Calculated results with some random noise added

Crystal; System; Method; Result
ferroelectric orthorhombic HfO2; magnesium substituting for hafnium next to strontium at a hafnium site; approximate HSE06; binding energy (positive if they attract) (Mg_Hf(-2) + Sr_Hf(-2) → Mg_Hf–Sr_Hf(-4)) -0.75 eV
4H-SiC; F interstitial paired with interstitial O; approximate HSE06; binding energy (positive if they attract) (between neutral defects) 2.24 eV